# Estimates from a network trained on simulations for possibly hypothetical materials

Ag2S2O7 (space group C2/c) (carriers: holes) was studied in ML-HSE06 with spin-orbit coupling where it matters, averaged at 300 K, over all directions, where its mean hole mass in HSE06 equals 3.8 mₑ.
Within ML-r2SCAN+rVV10, CsBS2 (space group C2/c) is found to have a hole mass of 2.25 m_e.
Within ML-r2SCAN+rVV10, Tl4CaSr2RaH2Cl14 (space group Pmmm, No. 47) is found to have a hole mass of 1.81 m_e.
ordered In0.125Al0.875Sb (space group C2, No. 5) was studied in ML-r2SCAN+rVV10, where its hole mass equals 0.41 m_e.
Ce2SeS2 (space group P-3m1, No. 164) was studied in ML-r2SCAN+rVV10, where its hole mass equals 19.9 m_e.
Lu2TlF7 (space group Cmmm, No. 65) was studied in ML-r²SCAN, where its hole mass equals 4.1 m_e.
Within ML-r2SCAN+rVV10, K2Li2SnTe4 (space group Fmm2) is found to have a hole mass of 0.78 m_e.
Within ML-HSE06 with spin-orbit coupling where it matters, averaged at 300 K, over all directions, Cu2V2Te3 (space group P63/mmc) is found to have a mean hole mass in HSE06 of 0.98 mₑ.
Within ML-r²SCAN, TcIn3Na3O8 (space group R-3m, No. 166) is found to have a hole mass of 5.9 m_e.
Pb2H2AgClN2S2 (space group P212121) was studied in ML-r2SCAN+rVV10, where its hole mass equals 1.57 m_e.
BaIn2SeO6 (space group C2/c) was studied in ML-r²SCAN, where its hole mass equals 4.9 m_e.
Within ML-r²SCAN, Mo4ThCs4O16 (space group P2/c, No. 13) is found to have a hole mass of 18.0 m_e.